W5Si3 on top of 4H-SiC(0001) by ML-DFT (r2SCAN) => interface energy 2.24 J/m²
CaCu2F8 [P1] by ML-r²SCAN+rVV10 => shear modulus 13.7 GPa
amorphous Al75Sc25 oxynitride with 28% N by an ML model of a learned potential => density 3.23 g/cm³
BiSb3O9 [P2_1/m], C_O by ML-hybrid DFT (HSE06) (remark: further charges may be stable) => transition level above valence band (0/-1) 2.64 eV